Values estimated by a neural network for materials that may not exist (not simulated directly):

ML-r2SCAN with HSE06 band edges run on monoclinic GaTaO4 (space group No. 13), Ta on the Ga site, in the growth environment that most promotes this defect (remark: further charges may be stable) finished: formation energy with Fermi level at valence band top (charge 0) = 1.94 eV
ML-r2SCAN with HSE06 band edges run on stannite Cu2BeSnS4, Ag-for-Sn substitution, in the growth environment that most promotes this defect (remark: further charges may be stable) finished: formation energy with Fermi level at valence band top (charge 0) = 2.12 eV
ML-r2SCAN with HSE06 band edges run on orthorhombic RhF3 (space group No. 62), vanadium-for-Rh substitution, in the growth environment that most promotes this defect (remark: further charges may be stable) finished: formation energy with Fermi level at valence band top (charge 0) = 0.59 eV
ML-r2SCAN with HSE06 band edges run on rhombohedral CdGa4P4S (space group No. 160), Si-for-Ga substitution, in the growth environment that most promotes this defect (remark: further charges may be stable) finished: formation energy with Fermi level at valence band top (charge 0) = 1.23 eV
ML-r2SCAN with HSE06 band edges run on monoclinic La2Te2O5(TeO3)2 (space group No. 14), N-for-O substitution, in the growth environment that most promotes this defect (remark: further charges may be stable) finished: formation energy with Fermi level at valence band top (charge 0) = 3.91 eV
ML-r2SCAN with HSE06 band edges run on tetragonal Cu2CdSnS4 (space group No. 121), Br-for-S substitution, in the growth environment that most promotes this defect (remark: further charges may be stable) finished: formation energy with Fermi level at valence band top (charge 0) = 1.29 eV
ML-r2SCAN with HSE06 band edges run on monoclinic Cu2CdSnSe2S2 (space group No. 5), Al-for-Sn substitution, in the growth environment that most promotes this defect (remark: further charges may be stable) finished: formation energy with Fermi level at valence band top (charge 0) = 1.05 eV
ML-r2SCAN+rVV10 with HSE06 band edges run on Hf3ZrS8 (space group R-3m), Nb on Hf's site, in the growth that favours it most (remark: further charges may be stable) finished: formation energy with Fermi level at valence band top (charge 0) = 0.78 eV